1. GaAsO4 (space group P4mm): ML-r²SCAN (remark: without LO-TO splitting) highest zone-center phonon 862 cm⁻¹
2. Pt (space group Fm-3m, no. 225), dilute Ti impurity: ML-r²SCAN heat of solution from its element -4.15 eV
3. Gd<sub>2</sub>PdSe<sub>4</sub> (space group I4/mmm, no. 139): ML-r²SCAN formation energy -1.54 eV per atom
4. (10-1) GaHf<sub>4</sub>Nb<sub>6</sub>Pb<sub>4</sub>C<sub>8</sub> surface (space group P2/m, no. 10): ML-r²SCAN surface energy 0.91 J/m²
5. BaTe (100) [Fm-3m] on a PbTiO<sub>3</sub> (210) [P4mm] substrate, fit 3: ML-r²SCAN+rVV10 with HSE06 band edges valence offset (film less substrate) 1.33 eV
6. Li<sub>2</sub>Ca<sub>3</sub>Hg<sub>9</sub>S<sub>16</sub> (space group R-3m, no. 166), lanthanum-for-mercury substitution: ML-r²SCAN+rVV10 with HSE06 band edges (remark: further charges may be stable) transition level above valence band (+1/0) 1.50 eV
7. glassy As<sub>6</sub>Sb<sub>19</sub>Te<sub>17</sub>Se<sub>58</sub>: ML-r²SCAN with HSE06's shift (remark: a learned potential made the glass; this method failed a lab check) predicted Tauc gap 1.01 eV
8. Rb<sub>2</sub>BiAs (space group P2<sub>1</sub>/c, no. 14): ML-r²SCAN formation energy -0.52 eV per atom